Approximate values from a learned model for known or invented materials (not calculations):

[ML-r2SCAN] (151)-oriented La3Rh2Te7 surface [Cmmm]: γ_surf = 0.49 J/m^2
[ML-r²SCAN+rVV10 with HSE06 band edges] strontium stannate (001)/platinum(II) sulfide (110) heterostructure: VBO (SrSnO3 relative to PtS) = -2.49 eV
[ML-r²SCAN+rVV10 with HSE06 band edges] I4/mmm Nd2O2Te(103) on P63/mmc WSe2(0001) (remark: 4f levels left out): VBO (Nd2O2Te relative to WSe2) = 0.61 eV
[ML-r²SCAN+rVV10 with HSE06 band edges] tin (100) on monazite-structured lanthanum phosphate (010): n-type Schottky barrier height = 3.54 eV